compound & symmetry & system & method & remark & result \\
\hline
P6422 TaSi2(10-11) on Pnma Ca2Ge(100) & - & - & ML-r²SCAN+rVV10 & this method failed a lab check & work of separation 1.72 J/m^2 \\
Li$_5$GeP$_3$ & P2$_1$/c & - & ML-r2SCAN & - & ion-clamped dielectric constant (r²SCAN) 7.60 \\
non-crystalline 71.2HfO$_2$-19.9PbO-4.7Y$_2$O$_3$-4.2SiO$_2$ (mol%) & - & - & ML-r2SCAN & a learned potential made the glass & zero-frequency dielectric constant 19.5 \\
cubic Mo$_3$Ge(110)/rhombohedral Al$_6$Ge$_5$(10$\bar{1}$1) interface & - & - & ML-r²SCAN+rVV10 with HSE06 band edges & this method failed a lab check & n-SBH 0.57 eV \\
non-crystalline La$_{0.66}$Zr$_{0.34}$O$_{1.074}$N$_{0.397}$ & - & - & ML-r²SCAN with HSE06's shift & a learned potential made the glass; this method failed a lab check & predicted E$_g$ (Tauc) 3.28 eV \\
Ra$_6$PdTe$_3$ & P$\bar{3}$m1 & - & ML-r²SCAN+rVV10 & - & predicted E$_g$ 0.00 eV \\
SiO$_2$/HfO$_2$ (amorphous, oxide dipole layer with Gd/Y = 50/50) & - & - & ML-r2SCAN & a learned potential made the glass; this method failed a lab check; the HfO2 is largely crystalline & ΔVt -0.425 V \\
Ga$_2$Ti$_2$O$_7$ on a Ge substrate & - & - & ML-r²SCAN with hybrid band edges & a learned potential made the glass; this method failed a lab check & conduction band offset (Ga$_2$Ti$_2$O$_7$ relative to Ge) 1.39 eV \\
La$_3$Zr$_3$Si$_2$P$_4$S$_{24}$Cl & P1 & - & ML-r²SCAN+rVV10 & - & predicted E$_g$ 2.06 eV \\
amorphous Bi37P11S28Te24 & - & - & ML-r²SCAN+rVV10 & a learned potential made the glass & density 5.74 g/cm³ \\
Y$_3$MnO$_6$ & Cmc2$_1$ & - & ML-r²SCAN+U & without LO-TO splitting & ω$_{max}$(Γ) 647 cm^-1 \\
MgV2O6 & Pbcn & Li on Mg's site & ML-r²SCAN with HSE06 band edges & further charges may be stable & E(+1/0) - E$_{VBM}$ 0.68 eV \\
BaPd3O6 & Cmmm & - & ML-r2SCAN & without LO-TO splitting & ω$_{max}$(Γ) 643 cm^-1 \\
BaPr3Ag4 & Pmmm & - & ML-r²SCAN+rVV10 & - & formation energy from the elements -0.23 eV/atom \\
W$_2$TiBi & Fm$\bar{3}$m & Bi and Ti on each other's sites, charge: 0 & ML-r2SCAN & - & E$_f$ (close antisite pair) 1.27 eV \\
ScMoN$_2$ & R$\bar{3}$m & - & ML-LDA & - & K$_0$ 302 GPa \\